Predictions of a model fitted to DFT for materials that may not exist.

formula & symmetry & system & theory & result \\
\hline
Sc2FeAlO6 & R-3 & at 300 K & ML-r²SCAN+U & lattice thermal conductivity without isotope scattering 10.3 W/(m·K) \\
SrAs$_2$Se$_8$ & P-31m & at 300 kelvin & ML-r²SCAN+rVV10 & lattice thermal conductivity without isotope scattering 0.68 W/(m·K) \\
Sn$_2$SeS & P-4m2 & temperature: 300 & ML-r2SCAN & isotropic average of the lattice thermal conductivity tensor at 300 K without isotopic disorder (phonon Boltzmann equation, r2SCAN meta-GGA) 1.88 W/(m·K) \\
SnAgLa₃S₇ & P6₃, no. 173 & temperature: 300 & ML-r²SCAN+rVV10 & isotropic average of the lattice thermal conductivity tensor at 300 K without isotopic disorder (phonon Boltzmann equation, r2SCAN meta-GGA) 1.70 W/(m·K) \\
ScGeBO$_5$ & Cmme & - & ML-r2SCAN & isotropic average of the lattice thermal conductivity tensor at 300 K without isotopic disorder (phonon Boltzmann equation, r2SCAN meta-GGA) 12.1 W/(m·K) \\
Lu$_2$Pd$_3$S$_6$ & Im-3m & - & ML-r²SCAN+rVV10 & isotropic average of the lattice thermal conductivity tensor at 300 K without isotopic disorder (phonon Boltzmann equation, r2SCAN meta-GGA) 3.16 W/(m·K) \\
HfMoRe$_2$N$_6$ & C2 & - & ML-r2SCAN & isotropic average of the lattice thermal conductivity tensor at 300 K without isotopic disorder (phonon Boltzmann equation, r2SCAN meta-GGA) 28.9 W/(m·K) \\
NaCaLa3O6 & R-3c & - & ML-r²SCAN+rVV10 & isotropic average of the lattice thermal conductivity tensor at 300 K without isotopic disorder (phonon Boltzmann equation, r2SCAN meta-GGA) 4.4 W/(m·K) \\